Estimates from a network trained on simulations for known or invented materials (not first-principles results).

an ML model of a dielectric-dependent hybrid + SOC run on AgTaO3/Ba0.5Pb0.5SnO3 on a (001) CaHf0.75Ge0.25O3 substrate (remark: this method failed a lab check) finished: conduction-band edge of the second layer above that of the first layer = -0.46 eV
an ML model of a dielectric-dependent hybrid + SOC run on CaSnO3/LaScO3 on SrHf0.5Ge0.5O3(001) (remark: this method failed a lab check) finished: conduction-band edge of the second layer above that of the first layer = 2.14 eV
an ML model of a dielectric-dependent hybrid + SOC run on β-(Al0.375Ga0.625)2O3/β-Al0.5In0.25Ga1.25O3 on a (010) β-Al1.25In0.5Ga0.25O3 substrate (remark: this method failed a lab check) finished: conduction-band edge of the second layer above that of the first layer = -0.53 eV
an ML model of a dielectric-dependent hybrid + SOC run on β-(In0.125Ga0.875)2O3/β-Al0.75In0.5Ga0.75O3 on a (001) β-Al0.5In0.25Ga1.25O3 substrate (remark: this method failed a lab check) finished: conduction-band edge of the second layer above that of the first layer = 0.22 eV
an ML model of a dielectric-dependent hybrid + SOC run on β-Al0.75In0.25GaO3/β-Al1.25In0.5Ga0.25O3 on β-Ga2O3(010) (remark: this method failed a lab check) finished: conduction-band edge of the second layer above that of the first layer = -0.12 eV
an ML model of a dielectric-dependent hybrid + SOC run on K0.5Ag0.5TaO3/CaSnO3 on PbSnO3(001) (remark: this method failed a lab check) finished: conduction-band edge of the second layer above that of the first layer = 0.16 eV
an ML model of a dielectric-dependent hybrid + SOC run on Ba0.5Ca0.5HfO3/Sr0.5Ca0.5HfO3 on a (001) BaHf0.75Ti0.25O3 substrate (remark: this method failed a lab check) finished: conduction-band edge of the second layer above that of the first layer = 0.42 eV
an ML model of a dielectric-dependent hybrid + SOC run on β-AlIn0.25Ga0.75O3/β-Al1.25In0.25Ga0.5O3 on a (−201) β-Al0.75Ga1.25O3 substrate (remark: this method failed a lab check) finished: conduction-band edge of the second layer above that of the first layer = 0.15 eV
an ML model of a dielectric-dependent hybrid + SOC run on SrGeO3/NaNbO3 on a (001) SrTiO3 substrate (remark: this method failed a lab check) finished: conduction-band edge of the second layer above that of the first layer = 1.03 eV
an ML model of a dielectric-dependent hybrid + SOC run on β-Al1.25Ga0.75O3/β-In0.25Ga1.75O3 on β-AlGaO3(010) (remark: this method failed a lab check) finished: conduction-band edge of the second layer above that of the first layer = -1.66 eV
an ML model of a dielectric-dependent hybrid + SOC run on β-Al0.75In0.5Ga0.75O3/β-Al0.25In0.25Ga1.5O3 on β-Al0.25Ga1.75O3(−201) (remark: this method failed a lab check) finished: conduction-band edge of the second layer above that of the first layer = -0.07 eV
an ML model of a dielectric-dependent hybrid + SOC run on SrHfO3/NaSbSe3 on a (001) KTaO3 substrate (remark: this method failed a lab check) finished: conduction-band edge of the second layer above that of the first layer = -2.71 eV
an ML model of a dielectric-dependent hybrid + SOC run on PbHfO3/KTaO3 on a (001) SrTiO3 substrate (remark: this method failed a lab check) finished: conduction-band edge of the second layer above that of the first layer = -0.28 eV
an ML model of a dielectric-dependent hybrid + SOC run on Ca0.5Pb0.5TiO3/BiAlO3 on a (001) PbTiO3 substrate (remark: this method failed a lab check) finished: conduction-band edge of the second layer above that of the first layer = -0.22 eV
an ML model of a dielectric-dependent hybrid + SOC run on LaScO3/SrSnO3 on a (001) PbZrO3 substrate (remark: this method failed a lab check) finished: conduction-band edge of the second layer above that of the first layer = -2.70 eV
an ML model of a dielectric-dependent hybrid + SOC run on Ba0.5Sr0.5ZrO3/Na0.5Ag0.5TaO3 on a (001) PrScO3 substrate (remark: this method failed a lab check) finished: conduction-band edge of the second layer above that of the first layer = -1.23 eV
an ML model of a dielectric-dependent hybrid + SOC run on PbSnO3/Ba0.5Pb0.5Hf0.25Ti0.75O3 on a (001) Ba0.5Sr0.5Sn0.25Ge0.75O3 substrate (remark: this method failed a lab check) finished: conduction-band edge of the second layer above that of the first layer = -0.34 eV
an ML model of a dielectric-dependent hybrid + SOC run on PbSn0.75Ti0.25O3/SrZr0.5Hf0.5O3 on a (001) PrScO3 substrate (remark: this method failed a lab check) finished: conduction-band edge of the second layer above that of the first layer = 1.76 eV
an ML model of a dielectric-dependent hybrid + SOC run on β-Al0.25In0.25Ga1.5O3/β-Al0.75Ga1.25O3 on β-Al0.5In0.25Ga1.25O3(−201) (remark: this method failed a lab check) finished: conduction-band edge of the second layer above that of the first layer = 0.42 eV
an ML model of a dielectric-dependent hybrid + SOC run on β-(In0.25Ga0.75)2O3/β-Al0.25In0.5Ga1.25O3 on a (−201) β-Al0.25Ga1.75O3 substrate (remark: this method failed a lab check) finished: conduction-band edge of the second layer above that of the first layer = 0.13 eV
an ML model of a dielectric-dependent hybrid + SOC run on PbTiO3/SrTi0.75Ge0.25O3 on NaTa0.25Nb0.75O3(001) (remark: this method failed a lab check) finished: conduction-band edge of the second layer above that of the first layer = 0.20 eV
an ML model of a dielectric-dependent hybrid + SOC run on β-(In0.125Ga0.875)2O3/β-AlScO3 on a (010) β-Al0.75In0.25GaO3 substrate (remark: this method failed a lab check) finished: conduction-band edge of the second layer above that of the first layer = 2.11 eV
an ML model of a dielectric-dependent hybrid + SOC run on β-(Al0.75Ga0.25)2O3/β-AlGaO3 on a (−201) β-Al1.25In0.25Ga0.5O3 substrate (remark: this method failed a lab check) finished: conduction-band edge of the second layer above that of the first layer = -0.38 eV
an ML model of a dielectric-dependent hybrid + SOC run on Sr0.5Ca0.5Zr0.75Sn0.25O3/BaTiO3 on BaHf0.5Sn0.5O3(001) (remark: this method failed a lab check) finished: conduction-band edge of the second layer above that of the first layer = -2.27 eV